Output of a DFT surrogate for known or invented materials (not first-principles results):

compound & symmetry & theory & result \\
\hline
trigonal NiIr3Pt5Rh3 & P3m1, #156 & ML-r2SCAN meta-GGA & r.m.s. Fermi speed 3.79 ×10⁵ m/s \\
FrCuUS3 & Cmcm & ML-r2SCAN+rVV10 & separation between the lowest conduction band and the next one of the same spin 0.04 eV \\
hexagonal Hf2MnPdW & P63/m, #176 & ML-r2SCAN meta-GGA & Young's modulus 170 GPa \\
monoclinic Mg2Sc6NiPt3 & C2/m, #12 & ML-r2SCAN meta-GGA & energy of cohesion 4.92 eV per atom \\
triclinic K14Mg7NpNi8F48 & P-1, #2 & ML-r2SCAN+U and HSE06 & frequency ω of the strongest infrared-active mode 453 1/cm \\
tetragonal Sr2Os3Br9 & I41/amd, #141 & ML-HSEsol & predicted minimum direct energy gap 1.03 eV \\
monoclinic Ag4V4O11 & C2, #5 & ML-HSE06 hybrid DFT & predicted minimum direct energy gap 2.43 eV \\
orthorhombic Ba4Ca2Lu6O15 & Ima2, #46 & ML-GW (G₀W₀@r2SCAN) & predicted direct gap Eg,dir with spin-orbit coupling included 4.72 eV \\